Machine-learning estimates, not calculations

cubic Co₂FeSi(111)/monoclinic Ni₃Sn₄(001) junction by ML-predicted r2SCAN+rVV10 => work of separation 3.59 J m-2
cubic KZnF₃(100)/cubic NaI(100) junction by ML-predicted r2SCAN+rVV10 => work of separation 0.45 J m-2
cubic Fe(100)/tetragonal Ba₃TiS₅(001) junction by ML-predicted r2SCAN+rVV10 (remark: this method failed a lab check: work of separation) => work of separation 0.64 J m-2
interface between Os(0001) and Sr-terminated SrHfO₃(101) by ML-predicted r2SCAN+rVV10 (remark: this method failed a lab check: a work of adhesion's change between two substrates) => work of separation 0.87 J m-2
cubic HoTl(100)/cubic SrTiO₃(100) junction by ML-predicted r2SCAN+rVV10 (remark: this method failed a lab check: work of separation) => work of separation 3.4 J m-2
I-42d SiO2(110) on Pa-3 MgTe2(100) by ML-predicted r2SCAN+rVV10 => work of separation 1.44 J m-2
tetragonal CdZnTe₂(001) [zincblende (100)]/tetragonal ZnIn₂Te₄(100) junction by ML-predicted r2SCAN+rVV10 => work of separation 0.42 J m-2
monoclinic TaAs₂(201̄)/orthorhombic VB(111) junction by ML-predicted r2SCAN+rVV10 => work of separation 2.69 J m-2
P6/mmm TaB2(10-11) on Imma BaAg2(112) by ML-predicted r2SCAN+rVV10 => work of separation 1.72 J m-2
R-3m RbLuSe2(0001) on R-3m Sr2NI(0001) by ML-predicted r2SCAN+rVV10 => work of separation 0.24 J m-2
cubic PrCd(111)/orthorhombic Pt₂Ge₃(100) junction by ML-predicted r2SCAN+rVV10 => work of separation 3.03 J m-2
cubic ScAl₃(110)/cubic SrZrO₃(110) junction by ML-predicted r2SCAN+rVV10 (remark: this method failed a lab check: work of separation) => work of separation 1.95 J m-2